Output of a DFT surrogate for real and hypothetical materials (not first-principles results).

amorphous 56.5TiO2-38.7SiO2-4.7Y2O3 (mol%) / ML-r²SCAN+rVV10 (remark: a learned potential made the glass) / density (d): 3.4 g cm⁻³
Li3CoFeS4 (space group No. 1) / ML-GW (G0W0 from r²SCAN) / estimated band gap: 1.7 eV
AgAlSe2(101) [I-42d] on top of MgB7(010) [Imma] / ML-r²SCAN+rVV10 with HSE06 band edges / band offset VBM(film) − VBM(substrate): -0.6 eV
interface of Ga0.5625In0.4375As with In0.3125Al0.5Ga0.1875As, pseudomorphic on GaAs(001) / ML-HSE06 + spin-orbit coupling (remark: this method failed a lab check) / band offset CBM(second layer) − CBM(first layer): 0.5 eV
Hf5TaC3 (space group No. 12), (20-1) surface / ML-RPBE / RPBE-calculated adsorption energy E_ads for CO: -2.8 eV
Sr2Y2O5 (space group No. 12), (20-3) surface / ML-r2SCAN / surface energy: 0.8 J/m²
InSe monolayer in contact with Ti2CCl2 / ML-r²SCAN+rVV10 with HSE06 band edges (remark: this method failed a lab check) / φBn: 0.7 eV
MgB2SnP4 (space group I-4), (100) surface / an ML model of the study of adsorption in HSE06+D4 (starting from r²SCAN's structures) / HSE06+D4 adsorption energy of hydrogen: -0.7 eV